ML-r²SCAN gives C<sub>3</sub>Lu<sub>2</sub>O<sub>6</sub> (C2/m, No. 12) a Poisson's ratio σ of 0.319.

ML-r²SCAN predicts that Mg<sub>5</sub>PdRh<sub>4</sub> (P4/mmm, No. 123) has a spectral reflectance R(λ) at 633 nm of 59.0 %.